ML estimates for real and hypothetical materials (not simulated directly).

[ML-r2SCAN+U and HSE06] Mn(HSO4)2 (space group P21/c, #14): static dielectric constant κ = 5.53